CsTl2CuF5 [Immm] / ML-r2SCAN meta-GGA / conduction-band effective mass along c 9.6 m_0